These calculated values have been blurred a little, so none is exact

## bixbyite Y2O3, Hf on Y's site next to Si on Y's site
approximate HSE06 results
binding energy (positive if they attract) (Hf_Y(-1) + Si_Y(-1) → Hf_Y–Si_Y(-2)): 0.56 eV